Estimates, from a fitted model

# ML-estimated Debye temperature [K]; ML-estimated average atomic volume [Å³]; ML-estimated volume modulus [GPa]; ML-estimated melting point [kelvin]; ML-estimated heat of formation [eV per atom]
Fe₂PtC 308 11.2 216 1473 -0.04
Pt₅Si₂Al 270 14.4 225 1503 -0.79
FeIr₄As₁₂ 361 17.7 162 1515 -0.44
SrCdCu [P6₃/mmc] 209 25 39.7 859 -0.17
YAl₀.₈Sn₀.₂ [Cmcm] 315 25 66 1655 -0.63
SmEr4Sb12 212 27 60 1362 -0.71
Ca₃CoO₄ 543 12.9 123 2144 -2.8
Tl(CsO)₂ 141 26 28.8 866 -1.2